Provenance: each value below was estimated by a machine-learned model emulating the named method, and none was calculated or measured. Some random noise has been added.

Next is Au(001) on ZnF2(110) (rutile structure) with H at 0.17 monolayer coverage trapped beneath the film (remark: not checked against measurements), where surrogate r2SCAN puts the relaxed adhesion energy (work per area to split the interface, minimized over which surface keeps the impurity) at about 0.4 J/m².
The value we adopt for the surrogate HSE06 pair dissociation energy (energy needed to split the neutral pair into isolated neutral defects) of interstitial Cl in the first coordination shell of an extra Sc atom between lattice sites in silicon is 1.35 eV.
The surrogate r2SCAN+rVV10 functional places the relaxed work of separation (cost per unit area of detaching the film, with the impurity on the more favourable face) for a film of CuZn(110) on wurtzite-type GaN(10-10) with 12.2 atoms of Si per square nanometre at the interface (remark: this method failed its lab check) at 1.8 J/m2.
For reference, the surrogate r2SCAN relaxed work of separation (cost per unit area of detaching the film, with the impurity on the more favourable face) for Os(0001) on wurtzite-type ZnO(10-10) with 3.0 atoms/nm² of C trapped beneath the film (remark: not checked against measurements) is 1.18 J/m2.
When the Ge_Si substitutional defect at the Er5Si3/Si(111) interface (remark: an idealized interface) is treated with surrogate r2SCAN, the segregation energy per dopant atom is -0.4 eV.
If surrogate r2SCAN is used for Se on the Ge sublattice at an interface site in the MnSi/Ge(001) stack (remark: an idealized interface), the resulting dopant segregation energy (best interface site relative to the semiconductor interior, negative if the interface is preferred) is -2.29 eV.
With surrogate r2SCAN, the segregation energy (negative when the best interface site is more stable than a site inside the semiconductor) for Ag at an interstitial site at the Si(001) face beneath a layer of Ti3Cu4 (remark: an idealized interface) is -1.8 eV.
For a system consisting of the 1NN complex of vanadium on a host lattice site with one B atom in place of a host Si atom in Si (Fd-3m), the surrogate HSE06 pairing energy (isolated neutral defects minus neutral pair, positive if bound) is 1.67 eV.
At the surrogate HSE06 level, the pair binding energy (energy of the isolated neutral defects minus that of the neutral pair) for Bi at a site normally held by Si directly beside F at a site normally held by Si in SiGe (F-43m) is 0.8 eV.
Surrogate r2SCAN interfacial segregation energy for an extra Au atom between lattice sites at the Si(111) face beneath a layer of Hf5Si3 (Mn5Si3 type) (remark: an idealized interface): about -1.4 eV.
